Estimates, from a fitted model

# ML-estimated enthalpy of formation from the elements [eV/atom]
Nb0.687Hf0.229B2: -0.8
Ti0.1H0.9O: -1.0
RbAgS: -0.79
In2Ni3: -0.22
Sr5Al2BrN5: -1.3
GeAg2O3: -1.0
ZrCo2Ge: -0.60
Y2Ge3: -0.8
CaH2SeO5: -1.6
Cu4Si2Te5: -0.17
CsFe3S5 (P2_12_12_1, no. 19): -0.76
AgDyO2: -2.5
ReO4: -1.4
S3Pt2: -0.36
Na2TaCl6 (Fm-3m): -1.8
KGaTe2: -0.8
NdBe9P7: -0.61
AuP (Pnma, no. 62): -0.07
Cs2TaH6: -0.27
Eu2NiO4: -2.8
N2H8WO4 (Pnma, no. 62): -0.9
Fe2SiRu3Se10: -0.51
Mo2V: -0.07
LaMn3Ge2: -0.47
Cr4Te: -0.03
BiSeAg: -0.15
PrOF: -4.2
YIr3: -0.56
YCO3: -2.8
Ga4FeSi2SO14: -2.2
HoBiO3: -2.5
CuTe2Ga6: -0.22